Sr3Zn7Cu2Ag2Rh3 (R-3)
functional: ML-r²SCAN
wavelength (dip in reflectance): 525 nm

Y10Al3Co2Pt5 intermetallic (Pmm2)
functional: ML-r²SCAN
wavelength (dip in reflectance): 458 nm

Sc4Fe3Ga intermetallic (P4/mmm)
functional: ML-r²SCAN
wavelength (dip in reflectance): 505 nm

Sr2Ga4Sb7Ir3Au3 (P-62m)
functional: ML-r²SCAN
wavelength (dip in reflectance): 544 nm

Ba2FeAl intermetallic (P6_3/mmc)
functional: ML-r2SCAN+rVV10
wavelength (dip in reflectance): 532 nm

Y3Se4 (yttrium selenide) (C2/m)
functional: ML-r2SCAN+rVV10
wavelength (dip in reflectance): 718 nm

Mg3Ti4N2 (magnesium titanium nitride) (P6_3/mmc)
functional: ML-r²SCAN
wavelength (dip in reflectance): 459 nm

HfVP (P4/nmm)
functional: ML-r²SCAN
wavelength (dip in reflectance): 501 nm